formula & space group & system & method & remark & result \\
\hline
amorphous Sn84Al14Ti2 oxide & - & - & ML-r2SCAN meta-GGA & a learned potential made the glass & zero-frequency dielectric constant 14.2 \\
CaAg₂VO₄ & P1 & neutral O vacancy (Vac_{O}), O-rich & ML-r2SCAN meta-GGA & - & formation energy E_f 3.73 eV \\
SrRhPdSi2 & I-4m2 & (001) surface & an ML model of the study of adsorption in HSE06+D4 (starting from r²SCAN's structures) & - & ΔE_S* (HSE06+D4) -2.38 eV \\
LaZn & Pm-3m & (210) surface & ML-r²SCAN+rVV10 & - & γ_surf 1.16 J/m² \\
Y₂ThSiON₄ & Fmm2 & - & ML-r2SCAN meta-GGA & - & estimated band gap Eg 2.36 eV \\
Ga₂Ni₂Ge₂O₇ & P3̄1m & neutral O vacancy (VO), O-rich & ML-r²SCAN+U & - & formation energy E_f 4.23 eV \\
Tm₂InPt₂ & P4/mbm & - & ML-r2SCAN meta-GGA & - & G 41.9 GPa \\
Cu₅SnGe & P4/mmm & - & ML-r2SCAN meta-GGA & - & ΔEf 0.06 eV/atom \\
α-potassium octahydrotriborate & - & - & ML-r2SCAN meta-GGA & - & bulk modulus 11.6 GPa \\
Co-terminated CoSi(111) covered by Os(0001) & - & - & ML-r²SCAN+rVV10 & this method failed a lab check & interfacial work of separation 4.23 J/m² \\
amorphous InGeLaOx (In:Ge:La = 61:20:19) & - & - & ML-r2SCAN meta-GGA & a learned potential made the glass & zero-frequency dielectric constant 16.3 \\
LaHCS₂O₂ & P2₁2₁2₁ & - & ML-r2SCAN meta-GGA & - & bulk modulus 48.9 GPa \\